Properties predicted by machine learning for known or invented materials (not calculations):

ML-r2SCAN shifted to the HSE06 gap gives TlScC4O4 (I41/a) a double refraction at long wavelengths of 0.059. ML-r2SCAN+rVV10 shifted to the HSE06 gap predicts that C26H36N2O10Zn (C2) has a double refraction at long wavelengths of 0.136. ML-r2SCAN shifted to the HSE06 gap gives Zn2HfZrN4 (P2/m) a double refraction at long wavelengths of 0.220. ML-r2SCAN+rVV10 shifted to the HSE06 gap gives B(OH)2Cl (P21/m) a double refraction at long wavelengths of 0.115. ML-r2SCAN shifted to the HSE06 gap predicts that Sr2AgBiO6 (P21/c) has a double refraction at long wavelengths of 0.260. ML-r2SCAN shifted to the HSE06 gap predicts that K2CuGaH6 (Cm) has a double refraction at long wavelengths of 0.056. ML-r2SCAN+rVV10 shifted to the HSE06 gap gives C12H9BrI3Rh3 (P-1) a double refraction at long wavelengths of 0.34. ML-r2SCAN+rVV10 shifted to the HSE06 gap predicts that La3Bi5O8I4Cl4 (P-1) has a double refraction at long wavelengths of 0.134.